Estimates, from a fitted model

Columns: ML-estimated elastic constant C11 [GPa]; ML-estimated thermal conductivity k [W/(m K)]; ML-estimated bulk modulus K [GPa]; ML-estimated maximum zone-centre phonon frequency [cm⁻¹]; ML-estimated Young's modulus [GPa]
Ti2B2O7 295, 6.7, 108, 1358, 170
Ni54Fe23Ga23 174, 33.2, 160, 258, 140
GaAsF6 35.3, 2.04, 17.1, 692, 37
Cr3SbIr 210, 4.96, 138, 290, 150
Si0.84Ge0.16 164, 38.7, 92, 511, 150
BaCsF3 66, 1.55, 36.6, 265, 42
Al3Ga4P7 145, 29.0, 88, 446, 130